Machine-learning estimates, not calculations

{"formula": "magnesia (MgO)", "case": "P hopping between interstitial positions, 5+ charge state", "xc": "ML-r²SCAN", "migration barrier [eV]": 3.22}
{"formula": "monoclinic gallia", "case": "Fe–Mg complex (Fe_i–Mg_Ga)", "xc": "ML-predicted HSE06", "binding energy (positive if they attract) (Mg_Ga(-1) + Fe_i(+1) → Mg_Ga–Fe_i(0)) [eV]": 0.6}